Q: What does ML-r2SCAN+U give for CuSiF6 (P-1)?
A: The shear modulus is 31.0 GPa.

Task: estimate the ML-r2SCAN meta-GGA result for TlGeSbO₆ (P-31c).
Answer: shear modulus 68 GPa

Q: What does ML-r2SCAN+rVV10 give for Ni₂Ca₃O₈ (C2/m)?
A: The shear modulus is 42.0 GPa.

Q: What does ML-r2SCAN meta-GGA give for ScHfIn2 (Cmmm)?
A: The shear modulus is 54 GPa.

Q: What does ML-r2SCAN+rVV10 give for CeTiMn₃V₃F₂₈ (P2₁/m)?
A: The shear modulus is 20.3 GPa.

Task: estimate the ML-r2SCAN+U result for Ni₄GeVO₈ (I-4m2).
Answer: shear modulus 81 GPa

Task: estimate the ML-r2SCAN meta-GGA result for NaMg₅TePd₁₀ (P4/mmm).
Answer: shear modulus 39.1 GPa

Task: estimate the ML-r2SCAN meta-GGA result for ordered Rb₀.₅Na₀.₃₇₅Li₀.₁₂₅P (P2₁2₁2₁).
Answer: shear modulus 10.4 GPa